* TaNb2Au [P42/mmc]: ML-r2SCAN CIELAB lightness L* 83.2
* BaCr₂Mo₁₂Se₄O₄₅ [P1̄, #2]: ML-r²SCAN+U T_D 345 K
* RbPtCu₅AlAs₂ [P3m1, #156]: ML-r2SCAN imaginary dielectric function ε_2 (interband only) at 0.5 eV 21.4
* Cr2Pd3Zn4 [C2/m]: ML-r2SCAN ρλ along the worst axis 30.4 ×10⁻¹⁶ Ω m²
* Gd₂NbGaC₄ [Pmma, #51]: ML-r2SCAN imaginary dielectric function ε_2 (interband only) at 1.25 eV 18.4
* InW₄C₈ [F4̄3m, #216]: ML-r2SCAN shear sound velocity 3.59 km s⁻¹
* YEu(CN₂)Cl₂ [Cm, #8]: ML-r²SCAN shifted to the HSE06 gap index of refraction at 589 nm 2.06
* Pt₄Cu₃Te [Fmmm, #69]: ML-r2SCAN rms Fermi velocity ⟨v_F²⟩^(1/2) 6.05 ×10⁵ m/s
* LiBaBiS₃ [Pnma, #62]: ML-r2SCAN bulk modulus (K) 44 GPa
* Cu₃In [Pm3̄m, #221]: ML-r2SCAN density of states at the Fermi energy including spin-orbit interaction 0.284 per eV per atom
* Bi₃SbTe₆ [R3̄m, #166], F_Te, Δμ at the growth limit of lowest defect ΔH_f: ML-r²SCAN+rVV10 with HSE06 band edges (remark: further charges may be stable) formation energy in the -1 charge state with the Fermi level at the valence band maximum 1.99 eV
* BaLi₃Gd₃Pb₂O₉ [I4/mmm, #139]: ML-r2SCAN E_coh 5.41 eV atom⁻¹
* CaAgSn [Pnma]: ML-r2SCAN imaginary dielectric function ε_2 (interband only) at 3 eV 13.3
* Sr₂C₃S₃(101̄) surface [P1̄, #2]: ML-r2SCAN mean in-plane tensile surface stress 0.40 N/m
* Si₀.₇₈₁₂₅Ge₀.₁₂₅Sn₀.₀₉₃₇₅/In₀.₁₂₅Al₀.₈₇₅As, coherently strained to (001)-oriented GaAs: ML-HSE06 with spin–orbit coupling estimated E_g(In₀.₁₂₅Al₀.₈₇₅As) 1.80 eV
* Fe3Au5 [Im-3m]: ML-r2SCAN N(E_F) 0.551 per eV per atom